A fitted model's guesses for possibly hypothetical materials (not first-principles results).

We ran ML-r2SCAN+rVV10 on the (01-11) face of Mo8TcS15 (molybdenum technetium sulfide) (No. 156) (from the bulk band edges) and found that its IP is 5.30 eV.